According to ML-r2SCAN, the (011) surface of La2AgSe (space group Cmcm) has an E_vac − E_F of 2.8 eV.